These calculated values have been blurred a little, so none is exact

| Compound | Space group | System | Theory | Remark | Result |
|---|---|---|---|---|---|
| HfZrO4 | Pc | B_int in the +3 charge state, ordered ferroelectric | approximate HSE06 | - | migration barrier (along [1 0 0]) 0.09 eV |
| rutile SnO2 | - | diffusing He interstitials, q = 0 | approximate HSE06 | - | long-range migration barrier (along [0 0 1]) 0.13 eV |
| ZnSe | F-43m | migration of interstitial C, zinc-blende, charge 0, unpaired electrons: 2 | approximate r2SCAN | If the spin changes on the way, to 0 unpaired electrons, the barrier in r2SCAN could be as low as 0.99 eV; If the spin changes on the way, to 0 unpaired electrons, the barrier in HSE06 could be as low as 0.88 eV; In r2SCAN, in the smaller cell, this record's own spin lies at only 0.86 eV at the highest saddle of the path with 0 unpaired electrons | migration barrier (in all three dimensions) 1.37 eV |
| SiC | F-43m | +1 state of Se on Si moving with a neighbouring V_Si, 3C, unpaired electrons: 1 | approximate r2SCAN | - | hopping barrier for long-range diffusion (in all three dimensions) 6.23 eV |
| wurtzite ZnO | - | +4 state of the Si interstitial | approximate r2SCAN | - | long-range migration barrier (within the (0 0 1) plane) 2.29 eV |
| ZrO2 | P42/nmc | +3 state of the Al interstitial, tetragonal | approximate r2SCAN | 1 of the search's elastic bands or relaxations gave no result, which could hide a lower path; The r2SCAN search in 96 sites also met a path whose top is at only about 2.1 eV | rate-limiting migration barrier (within the (0 0 1) plane) 2.69 eV |
| Y3Al5O12 | Ia-3d | interstitial Hf atom in charge state +4, garnet | approximate r2SCAN | r2SCAN's barrier changed by -0.31 eV from the smaller supercell to the larger, so it may not be converged in the cell's size; In r2SCAN a form with the displaced host atom further from the guest, or the host further rearranged, lies up to 0.2 eV below the lowest compact form | kinetic barrier to long-range diffusion (in all three dimensions) 2.19 eV |
| GeO2 | P42/mnm | -5 state of Ge-site La with an adjacent Ge vacancy, rutile | approximate HSE06 | - | energy barrier for diffusion (excluding formation) (along [0 0 1]) 2.31 eV |
| LaAlO3 | - | Cu_i [+2], rhombohedral, unpaired electrons: 1 | approximate HSE06 | - | migration barrier (in all three dimensions) 2.24 eV |
| zinc-blende GaAs | - | -4 state of Mg(Ga) diffusing via V(Ga) | approximate HSE06 | The guest and the vacancy have formal charges of one sign, so they may repel, and be kept together only by the definition; In r2SCAN a form with the empty site further from the guest, or the host further rearranged, lies up to 0.2 eV below the lowest compact form; The r2SCAN search in 216 sites also met a path whose top is at only about 1.8 eV | migration barrier (in all three dimensions) 1.49 eV |
| CdTe | - | Cl on interstitial sites with charge -1, zinc-blende | approximate r2SCAN | - | hopping barrier for long-range diffusion (in all three dimensions) 0.8 eV |
| GaN | P63mc | As_int(+3), wurtzite | approximate r2SCAN | - | migration barrier (within the (0 0 1) plane) 0.74 eV |
| BAs | - | vacancy-assisted Ca on B sites (with V_B) [-4], zinc-blende | approximate r2SCAN | The guest and the vacancy have formal charges of one sign, so they may repel, and be kept together only by the definition; The r2SCAN search in 216 sites also met a path whose top is at only about 3.2 eV | migration barrier (in all three dimensions) 3.71 eV |
| Ge | Fd-3m | F migration by the interstitial mechanism, diamond-cubic, charge -1 | approximate r2SCAN | - | kinetic barrier to long-range diffusion (in all three dimensions) 0.55 eV |
| BN | P63/mmc | Cr migration by the interstitial mechanism, hexagonal, charge +1, unpaired electrons: 5 | approximate r2SCAN | - | energy barrier for diffusion (excluding formation) (within the (0 0 1) plane) 0.14 eV |
| tetragonal SrTiO3 | - | interstitial Sb atoms in the +3 charge state | approximate r2SCAN | At the highest saddle the closed shell isn't the lowest electronic state | energy barrier for diffusion (excluding formation) (in all three dimensions) 2.43 eV |